ML-DFT (r2SCAN) gives WIr3 on Si(110) an interface energy per unit area of 0.2 J/m^2.

ML-DFT (r2SCAN) predicts that Sc5Sn3 on Si(110) has an interface energy per unit area of 0.1 J/m^2.

ML-DFT (r2SCAN) gives ZrIr3 on O-terminated diamond(111) an interface energy per unit area of -2.6 J/m^2.

ML-DFT (r2SCAN) predicts that the InAlAs2(110)/YZn12 interface has an interface energy per unit area of 0.7 J/m^2.